{"compound": "Na2PtO3", "space_group": "Fddd", "method": "ML-r²SCAN", "elastic constant C11 [GPa]": 210}
{"compound": "Sc₅Ti₆C₂Se₁₄", "space_group": "Pmma", "method": "ML-r²SCAN", "elastic constant C11 [GPa]": 138}
{"compound": "LaCoW", "space_group": "Pmmm", "method": "ML-r²SCAN", "elastic constant C11 [GPa]": 172}
{"compound": "Hf₅Te₃Se₂S", "space_group": "P6̄2m", "method": "ML-r2SCAN+rVV10", "elastic constant C11 [GPa]": 159}
{"compound": "Be₂ZnGa₂Co₄", "space_group": "Im3̄m", "method": "ML-r²SCAN", "elastic constant C11 [GPa]": 245}
{"compound": "La4Ti3Zn4Fe2O19", "space_group": "Imma", "method": "ML-r2SCAN+U", "elastic constant C11 [GPa]": 271}
{"compound": "Er₁₂Cu₂Rh₃Au", "space_group": "P6₃/mmc", "method": "ML-r²SCAN", "elastic constant C11 [GPa]": 107}
{"compound": "Sr₂Sc₂Cu₆Si₃Au", "space_group": "P3m1", "method": "ML-r²SCAN", "elastic constant C11 [GPa]": 172}